Crystal & Symmetry & System & Method & Remark & Result \\
\hline
Mn & No. 217 & dilute W impurity & ML-r2SCAN & - & heat of solution from its element 0.30 eV \\
Au$_3$Be on top of a-HfSiO$_4$ & - & - & ML-r2SCAN & a learned potential made the glass; this method failed a lab check & effective work function 4.49 eV \\
AcN & Fm-3m & (100) surface & ML-r2SCAN & - & ionization energy 2.52 eV \\
LaNi & No. 62 & - & ML-r2SCAN & - & phonon-limited resistivity at 300 K 80 μΩ cm \\
AuSc$_2$NpO$_8$ & No. 12 & - & ML-r2SCAN & without LO-TO splitting & top optical phonon 765 cm-1 \\
Rh$_3$Ga(100) surface & No. 59 & - & ML-r2SCAN & - & work function 4.90 eV \\
TlCa(NO$_2$)$_3$ & No. 146 & O self-interstitial & ML-r²SCAN with HSE06 band edges & further charges may be stable & transition level above valence band (+1/0) 0.50 eV \\
MoOs(11$\bar{2}$0) surface & No. 164 & - & ML-r²SCAN+rVV10 & - & work function 4.84 eV \\
Tc9Al8Ge10 & C2/m & - & ML-r2SCAN & - & bulk modulus 191 GPa \\
film of WC on CdS(0001) & - & - & ML-r2SCAN & - & interface energy 1.66 J/m² \\
Sr3GaN3 & Cmcm & - & ML-r2SCAN & - & estimated band gap 0.52 eV \\
SrCuSF & No. 129 & - & ML-r2SCAN & - & mean lattice thermal conductivity with one isotope of each element at 300 K by the Boltzmann equation in r2SCAN 1.99 W/(m K) \\